Machine-learning estimates:

With ML-r2SCAN+U, we obtain for Cr1 F6 In1 Mn1 (space group P312) (remark: without LO-TO splitting) a highest zone-center phonon frequency of 507 cm-1.

Calculations on Na4MgFe3(PO4)4 (space group P-1) with ML-r2SCAN+U (remark: without LO-TO splitting) yield a highest zone-center phonon frequency of 1142 cm-1.